{"compound": "Sr0.5Pb0.5HfO3/PbHfO3 interface on LaScO3(001)", "method": "an ML model of a dielectric-dependent hybrid+SOC", "remark": "this method failed a lab check", "barrier height for electrons going from the first layer to the second layer [eV]": -0.83}